- monoclinic Na2TlNpS4 (P2/m): ML-r2SCAN+rVV10 gap to the next-higher conduction band in the same spin channel 0.07 eV
- Cu2MnSnSe3S (Cm): ML-r2SCAN+rVV10 gap to the next-higher conduction band in the same spin channel 1.21 eV
- MgMnCl4 (R-3m): ML-r2SCAN+U+rVV10 gap to the next-higher conduction band in the same spin channel 0.20 eV
- triclinic Cs2KMnBr6 (P-1): ML-r2SCAN+rVV10 gap to the next-higher conduction band in the same spin channel 3.38 eV
- triclinic Sr5Ca3Mn3Ti5O24 (P1): ML-r2SCAN+U gap to the next-higher conduction band in the same spin channel 0.10 eV
- triclinic Fr4MnO4 (P-1): ML-r2SCAN+U gap to the next-higher conduction band in the same spin channel 0.13 eV
- tetragonal Sr2CaCu2HgO6 (P4/mmm): ML-r2SCAN gap to the next-higher conduction band in the same spin channel 0.00 eV
- rhombohedral NpHIBr (R3m): ML-r2SCAN+rVV10 gap to the next-higher conduction band in the same spin channel 0.02 eV